Estimated by a model fitted to DFT

Task: estimate the ML-estimated HSE06 result for magnesium on the aluminum site complexed with phosphorus on the aluminum site in wurtzite aluminum nitride (remark: shallow levels aren't counted).
Answer: (+1/−1) thermodynamic transition level above the valence band edge 4.4 eV

Task: estimate the ML-estimated HSE06 result for Be on B's site next to Re on B's site in h-BN (P63/mmc) (remark: shallow levels aren't counted).
Answer: (+1/0) thermodynamic transition level above the valence band edge 2.87 eV

Q: What does estimated HSE06 give for tungsten on the lanthanum site complexed with zirconium on the lanthanum site in hexagonal lanthanum oxide (remark: shallow levels aren't counted)?
A: The (0/−1) thermodynamic transition level above the valence band edge is 4.53 eV.

Q: What does ML-HSE06 give for magnesium on the copper site complexed with strontium on the copper site in cuprite (cuprous oxide) (remark: shallow levels aren't counted)?
A: The (+2/0) thermodynamic transition level above the valence band edge is 1.21 eV.

Q: What does surrogate HSE06 give for chromium in an interstitial position complexed with vanadium in an interstitial position in beta-gallium oxide (remark: shallow levels aren't counted)?
A: The (+1/0) thermodynamic transition level above the valence band edge is 3.97 eV.

Task: estimate the ML-predicted HSE06 result for aluminum on the hafnium site complexed with arsenic on the oxygen site in monoclinic hafnium oxide (remark: shallow levels aren't counted).
Answer: (+4/+2) thermodynamic transition level above the valence band edge 2.06 eV

Q: What does estimated HSE06 give for gallium on the oxygen site complexed with copper in an interstitial position in quartz (silica) (P3₂21) (remark: shallow levels aren't counted)?
A: The (+3/+2) thermodynamic transition level above the valence band edge is 1.18 eV.

Q: What does ML-predicted HSE06 give for oxygen on the nitrogen site complexed with phosphorus on the nitrogen site in beta-silicon nitride (P6₃/m) (remark: shallow levels aren't counted)?
A: The (+2/+1) thermodynamic transition level above the valence band edge is 0.25 eV.

Task: estimate the ML-estimated HSE06 result for Cu on C's site next to Zn on C's site in C (Fd-3m) (remark: shallow levels aren't counted).
Answer: (0/−1) thermodynamic transition level above the valence band edge 2.38 eV

Q: What does estimated HSE06 give for Zr on Ga's site next to interstitial Fe in zinc-blende GaSb (F-43m) (remark: shallow levels aren't counted)?
A: The (+2/+1) thermodynamic transition level above the valence band edge is 0.04 eV.

Q: What does ML-estimated HSE06 give for tellurium on the oxygen site complexed with yttrium on the titanium site in anatase titanium dioxide (remark: shallow levels aren't counted)?
A: The (+5/+3) thermodynamic transition level above the valence band edge is 1.54 eV.

Q: What does ML-estimated HSE06 give for molybdenum on the silicon site complexed with tin on the silicon site in sinoite (disilicon dinitride oxide) (remark: shallow levels aren't counted)?
A: The (−1/−2) thermodynamic transition level above the valence band edge is 4.89 eV.

Q: What does ML-HSE06 give for antimony on the silicon site complexed with a native carbon interstitial in 4H-silicon carbide (remark: shallow levels aren't counted)?
A: The (+1/0) thermodynamic transition level above the valence band edge is 1.84 eV.

Task: estimate the ML-HSE06 result for interstitial Ni next to interstitial vanadium (V, which isn't a vacancy) in ZnTe (F-43m) (remark: shallow levels aren't counted).
Answer: (0/−1) thermodynamic transition level above the valence band edge 2.12 eV

Q: What does ML-estimated HSE06 give for interstitial Be next to interstitial Be in wurtzite GaN (P63mc) (remark: shallow levels aren't counted)?
A: The (+4/+2) thermodynamic transition level above the valence band edge is 2.53 eV.

Task: estimate the ML-predicted HSE06 result for an aluminum antisite on the oxygen site complexed with tungsten on the aluminum site in alpha-alumina (remark: shallow levels aren't counted).
Answer: (+5/+4) thermodynamic transition level above the valence band edge 2.14 eV